crystal	space group	theory	remark	amorphous limit of the lattice thermal conductivity [W/(m·K)]
Ni3Ge2 (nickel germanide)	R-3m	ML-r²SCAN	probably metallic, and in good metals electrons carry most of the heat	1.19
Sr2SiTe2SeS	P-1	ML-r2SCAN+rVV10	-	0.420
GaSc2Te4 (gallium scandium telluride)	C2/m	ML-r2SCAN+rVV10	probably metallic, and in good metals electrons carry most of the heat	0.440
Y-Mg-Mn-Ga compound Y3Mg3MnGa2	P-62m	ML-r²SCAN	probably metallic, and in good metals electrons carry most of the heat	0.773
Tl2CaLaS4 (thallium calcium lanthanum sulfide)	P2/m	ML-r2SCAN+rVV10	-	0.473
La-Rh-Ir compound La3RhIr	C2/m	ML-r²SCAN	probably metallic, and in good metals electrons carry most of the heat	0.348
Ag6As3O2	I4/mmm	ML-r²SCAN	probably metallic, and in good metals electrons carry most of the heat	0.515
Zr4Sc12Mn8Ge3P9Se6	P1	ML-r²SCAN	probably metallic, and in good metals electrons carry most of the heat	1.00
Ti(N3)2	P21/m	ML-r²SCAN	-	1.05
Cr-In-Fe-Pt compound CrInFe3Pt3	Pmn21	ML-r²SCAN	probably metallic, and in good metals electrons carry most of the heat	0.792
Sc4GeZn5	P4/mmm	ML-r²SCAN	probably metallic, and in good metals electrons carry most of the heat	0.93
Sc-Ni-Zn-Pt compound Sc4Ni2ZnPt	R-3m	ML-r²SCAN	probably metallic, and in good metals electrons carry most of the heat	0.86